Estimates, from a fitted model

Columns: ML-estimated bandgap [electron volts]; ML-estimated Debye temperature [kelvins]; ML-estimated Young's modulus [GPa]
Ag2Cs2GeSe4 = 2.25 140 24.7
Ca0.92Mg0.08Se = 3.97 320 83
ErAgTe2 = 1.23 180 56
Sr0.75Ca0.25CrO4 = 2.53 370 70
Tl2Ga4Hg5Te8Se4 = 1.09 150 38.8
CsHf0.19W1.81O6 = 3.38 280 99
Pm-3m CsCl0.9Br0.1 = 7.80 170 23.3
SnH5CCl1.75Br1.25N2 = 3.00 180 14.7
PbBiO2Cl0.96F0.04 = 2.56 190 58
KGdGeO4 = 5.24 350 88
CsCd4Ga5WSe14 = 2.23 190 43.3
Cu2Sn3Rb0.1Sb1.9S10 = 1.18 250 51
P-1 CoAsH3CO7 = 3.70 410 66
NaBi6Te11B = 0.26 140 37.1
Ce14.96Gd0.04B8N25 = 3.57 420 177
ZnHg(SeBN)4 = 2.24 220 41.9
In2TeS2 = 1.98 180 31.3
Cd0.05Ga0.95Sb0.97Te0.03 = 0.72 260 75
Cu7Te2O8Cl6 = 2.14 240 48.3
Rb3Sb1.9Er0.1Cl9 = 2.81 160 18.7
PbS0.1W0.9O4 = 4.06 220 57
BaSiAg2Sn2Te6 = 0.78 150 36.4
BaYTi4N7 = 1.66 580 260
Rh0.09Ga0.91P = 1.63 400 124